# Machine-learning estimates for materials that may not exist (not first-principles results)

Q: What does ML-r²SCAN give for Sr$_4$Zr$_3$O$_{12}$ (No. 2) (temperature: 300 K)?
A: The isotopically pure lattice thermal conductivity is 3.3 W/(m K).

Task: estimate the ML-HSE06 + SOC result for the In$_{0.75}$Al$_{0.25}$As$_{0.75}$Sb$_{0.25}$/Ga$_{0.3125}$Al$_{0.6875}$Sb heterojunction, (001) orientation, at the in-plane lattice constant of GaSb (remark: this method failed a lab check).
Answer: electron barrier from the first layer into the second 1.03 eV

Q: What does ML-r²SCAN+rVV10 give for Pnma BaBr$_2$(001) covered by Immm CsS(011) (remark: this method failed a lab check)?
A: The work of separation is 0.37 J/m².

Q: What does ML-r²SCAN give for a ZrRh$_3$ contact on GaN(000$\bar{1}$)?
A: The interface energy is 1.25 J/m².

Q: What does an ML model of a learned potential give for amorphous La56Si31Ti13 oxide?
A: The density is 5.00 g/cm³.

Q: What does ML-r²SCAN give for Y$_6$Zn$_5$Hf (No. 65)?
A: The predicted band gap is 0.00 eV.

Task: estimate the ML-r²SCAN, quasi-harmonic to first order result for Mg$_{29}$Ni$_6$SnBi$_2$ (No. 10).
Answer: mean linear thermal expansion at 300 K by r2SCAN 18.2 10⁻⁶/K

Task: estimate the ML-r²SCAN result for a Ta$_2$Co contact on 6H-SiC(000$\bar{1}$).
Answer: interface energy 1.72 J/m²

Task: estimate the ML-r²SCAN result for Cs$_2$NaZn$_3$RhBi$_6$ (No. 166).
Answer: formation energy -0.26 eV/atom

Task: estimate the ML-r²SCAN result for amorphous Nb81N19 (remark: a learned potential made the glass; the modulus is about 15% above a fully relaxed glass's).
Answer: Young's modulus 156 GPa

Q: What does ML-r²SCAN+rVV10 give for PtVS2 (R-3m)?
A: The shear modulus is 63 GPa.

Q: What does ML-r²SCAN give for YZrCoGe2 (I-4m2)?
A: The plasma frequency is 2.19 eV.

Q: What does ML-r²SCAN give for Al4Fe4Ru3 (P4/m)?
A: The shear modulus is 81 GPa.

Task: estimate the ML-r²SCAN result for ordered BaAuSn$_{0.5}$Ge$_{0.5}$ (No. 225).
Answer: bulk modulus 48.9 GPa

Q: What does ML-r²SCAN give for ZnPd (Pm-3m)?
A: The plasma frequency is 7.67 eV.

Task: estimate the ML-r²SCAN+rVV10 result for I$\bar{4}$2m Cu$_2$ZnGeSe$_4$(001) covered by Cmcm ZrSi$_2$(010) (remark: this method failed a lab check).
Answer: work of separation 1.95 J/m²

Q: What does ML-r²SCAN give for Mo$_8$Mn$_{12}$C$_5$ (No. 47)?
A: The shear modulus is 104 GPa.

Task: estimate the ML-r²SCAN and r²SCAN+rVV10 result for KTlBr$_4$ (No. 52).
Answer: static dielectric constant 6.9

Q: What does ML-r²SCAN with HSE06 band edges give for an Ag interstitial in CsGa$_{13}$Ag$_2$S$_{21}$ (No. 12) (at the chemical potential limit most favorable to the defect) (remark: further charges may be stable)?
A: The formation energy with Fermi level in mid gap is 0.50 eV.

Q: What does ML-r²SCAN give for Ni$_{0.63}$P$_{0.22}$N$_{0.15}$ glass (remark: a learned potential made the glass)?
A: The density is 6.85 g/cm³.

Task: estimate the ML model of a dielectric-dependent hybrid + SOC result for LaScO3/PbHf0.25Ti0.75O3 on K0.5Na0.5TaO3(001) (remark: this method failed a lab check).
Answer: hole barrier from the first layer into the second -0.98 eV

Q: What does ML-r²SCAN give for Mn$_3$IrCu$_3$Te (No. 12)?
A: The predicted band gap is 0.00 eV.

Q: What does ML-r²SCAN+rVV10 give for amorphous Sn7B75Se18 (remark: a learned potential made the glass)?
A: The formation energy is -0.04 eV/atom.

Task: estimate the ML-r²SCAN result for ordered CsSe$_{0.5}$S$_{0.5}$ (No. 157).
Answer: shear modulus 4.90 GPa

Q: What does ML-r²SCAN+rVV10 give for Ag(001) bonded to SnO$_2$(101) (rutile type) (remark: this method failed a lab check)?
A: The work of separation is 1.35 J/m².

Q: What does ML-r²SCAN give for Mo$_{0.75}$Ti$_{0.08}$B$_{0.03}$P$_{0.14}$ glass (remark: a learned potential made the glass)?
A: The formation energy is -0.02 eV/atom.

Task: estimate the ML-r²SCAN result for SnZn$_7$ (No. 215).
Answer: mean linear thermal expansion at 300 K 24.5 ppm/K

Task: estimate the ML-r²SCAN result for Ru34AlO2 (P-3m1).
Answer: formation energy -0.11 eV/atom

Q: What does ML-r²SCAN+rVV10 with HSE06 band edges give for Mo(110) bonded to Y$_2$Si$_2$O$_7$(110) (thortveitite type)?
A: The electron barrier is 1.94 eV.

Q: What does ML-r²SCAN+rVV10 give for the In(001)–1L-PdSe$_2$ interface?
A: The unrelaxed work of separation is 0.68 J/m².

Task: estimate the ML-HSE06 + SOC result for Ge0.9375Sn0.0625/AlAs0.9375P0.0625 on GaAs(110) (remark: this method failed a lab check).
Answer: electron barrier from the first layer into the second 0.07 eV

Task: estimate the ML-r²SCAN+rVV10 result for the Ti(10$\bar{1}$1)–1L-HfSe$_2$ interface.
Answer: unrelaxed work of separation 2.43 J/m²